Task: estimate the ML-r2SCAN result for Ge0.78Ta0.18Al0.04Ox glass (remark: a learned potential made the glass).
Answer: E_form -2.3 eV per atom

Q: What does ML-r2SCAN give for Si0.56La0.34Mg0.1Ox glass (remark: a learned potential made the glass)?
A: The E_form is -3.2 eV per atom.

Task: estimate the ML-r²SCAN+D3 result for Se0.54As0.3S0.11Sb0.05 glass (remark: a learned potential made the glass).
Answer: E_form 0.0 eV per atom

Task: estimate the ML-r2SCAN result for Mg0.42Al0.34Ta0.15Si0.09Ox glass (remark: a learned potential made the glass).
Answer: E_form -3.0 eV per atom

Q: What does ML-r²SCAN+D3 give for amorphous S11Si11Se78 (remark: a learned potential made the glass)?
A: The E_form is -0.1 eV per atom.

Task: estimate the ML-r2SCAN result for La0.35Mg0.34Si0.31Ox glass (remark: a learned potential made the glass).
Answer: E_form -3.3 eV per atom

Task: estimate the ML-r2SCAN result for germanium strontium titanium oxynitride glass (Ge0.6Sr0.2Ti0.2O1.617N0.122) (remark: a learned potential made the glass).
Answer: E_form -2.4 eV per atom

Q: What does ML-r2SCAN give for amorphous Mg39La32Si29 oxynitride with 40% N (remark: a learned potential made the glass)?
A: The E_form is -2.4 eV per atom.

Task: estimate the ML-r²SCAN+D3 result for Te0.87Si0.13 glass (remark: a learned potential made the glass).
Answer: E_form 0.1 eV per atom

Q: What does ML-r2SCAN give for silicon aluminum oxynitride glass (Si0.58Al0.42O1.131N0.44) (remark: a learned potential made the glass)?
A: The E_form is -2.4 eV per atom.

Q: What does ML-r²SCAN+D3 give for Se0.78Sb0.17As0.05 glass (remark: a learned potential made the glass)?
A: The E_form is 0.0 eV per atom.

Q: What does ML-r2SCAN give for TiSiOx glass (Ti:Si = 51:49) (remark: a learned potential made the glass)?
A: The E_form is -2.9 eV per atom.

Task: estimate the ML-r2SCAN result for silicon aluminum titanium oxynitride glass (Si0.68Al0.28Ti0.04O1.07N0.527) (remark: a learned potential made the glass).
Answer: E_form -2.3 eV per atom

Task: estimate the ML-r²SCAN+D3 result for Te0.51Se0.49 glass (remark: a learned potential made the glass).
Answer: E_form 0.1 eV per atom

Task: estimate the ML-r2SCAN result for amorphous Si52Ac39Mg9 oxide (remark: a learned potential made the glass).
Answer: E_form -3.2 eV per atom

Task: estimate the ML-r2SCAN result for Si0.38Sc0.33Sr0.2Al0.09Ox glass (remark: a learned potential made the glass).
Answer: E_form -3.3 eV per atom

Q: What does ML-r2SCAN give for amorphous Si72Y28 oxide (remark: a learned potential made the glass)?
A: The E_form is -3.1 eV per atom.

Q: What does ML-r2SCAN give for amorphous Ga55Ta45 oxide (remark: a learned potential made the glass)?
A: The E_form is -2.6 eV per atom.

Q: What does ML-r²SCAN+D3 give for As0.38Se0.38Ge0.15Te0.09 glass (remark: a learned potential made the glass)?
A: The E_form is 0.0 eV per atom.

Task: estimate the ML-r2SCAN result for Si0.62La0.32Al0.06Ox glass (remark: a learned potential made the glass).
Answer: E_form -3.2 eV per atom

Q: What does ML-r2SCAN give for non-crystalline SiYOxNy (Si:Y = 73:27, O:N = 95:5) (remark: a learned potential made the glass)?
A: The E_form is -3.0 eV per atom.

Task: estimate the ML-r2SCAN result for silicon magnesium titanium oxynitride glass (Si0.59Mg0.27Ti0.14O1.093N0.425) (remark: a learned potential made the glass).
Answer: E_form -2.4 eV per atom

Q: What does ML-r2SCAN give for Si0.47Al0.45Y0.08Ox glass (remark: a learned potential made the glass)?
A: The E_form is -3.1 eV per atom.

Task: estimate the ML-r²SCAN+D3 result for Se0.62Sn0.29Sb0.09 glass (remark: a learned potential made the glass).
Answer: E_form -0.2 eV per atom

Q: What does ML-r2SCAN give for amorphous Si59Ta41 oxynitride with 19% N (remark: a learned potential made the glass)?
A: The E_form is -2.5 eV per atom.

Task: estimate the ML-r2SCAN result for amorphous Y51Al44V5 oxynitride with 34% N (remark: a learned potential made the glass).
Answer: E_form -2.7 eV per atom

Task: estimate the ML-r²SCAN+D3 result for S0.46Se0.35Ge0.19 glass (remark: a learned potential made the glass).
Answer: E_form -0.1 eV per atom

Q: What does ML-r²SCAN+D3 give for S0.3As0.29Se0.21Si0.2 glass (remark: a learned potential made the glass)?
A: The E_form is -0.3 eV per atom.

Q: What does ML-r2SCAN give for Si0.64Sc0.36Ox glass (remark: a learned potential made the glass)?
A: The E_form is -3.2 eV per atom.

Task: estimate the ML-r²SCAN+D3 result for amorphous Sb32Ga27Ge11Se30 (remark: a learned potential made the glass).
Answer: E_form -0.2 eV per atom

Q: What does ML-r2SCAN give for amorphous As81Y19 oxide (remark: a learned potential made the glass)?
A: The E_form is -2.2 eV per atom.

Q: What does ML-r2SCAN give for Si0.51Sc0.4Ti0.09Ox glass (remark: a learned potential made the glass)?
A: The E_form is -3.2 eV per atom.